Estimates, from a fitted model

For each compound: ML-estimated band gap energy [electron volts]; ML-estimated high-frequency permittivity
Rb2SnBr2.7F0.3Cl3: 3.15, 2.9
CsAl0.14W1.86O6: 3.26, 4.2
PtSe: 0.76, 12
Y1.9Pr0.1Te3: 0.90, 10
Li0.5SnPb1.75Se2.4S1.6: 1.05, 11
Sn2AlKS6: 2.67, 4.9
CuCa2S2Cl2: 1.68, 4.8
In0.76Sb1.24Te0.3: 0.39, 16
Mn2PrLaO7: 1.73, 5.9
V2S0.6Te1.4O9: 2.07, 4.3
Cs3Sm(AsS4)2 [C2/c]: 2.34, 4.2
Zn2GeSe4: 2.11, 6.9
ZnTl2Se4: 1.10, 9
ZnGa4S7: 3.42, 5.4
Be2.4Hg0.6S4Tl2: 2.30, 6.3
Ti3Tb2K2S10: 1.15, 6.9
K0.6Tl0.2Fe1.6Se2: 0.65, 6.9
AgCd6AlMg4Se12: 2.26, 5.3
CrSe3TlZn: 0.95, 9
MnO0.01Te1.99: 0.81, 15
LiSb3PbS5.76Zr0.24: 1.50, 11
Ag2OsO3: 0.71, 10
LaH2FO2: 6.30, 3.1
Si2Au: 0.85, 18